ML estimates for materials that may not exist (not calculations)

[ML-vdW-DF-cx] Ba6Te7O (P-42m): ΔEf = -1.68 eV atom⁻¹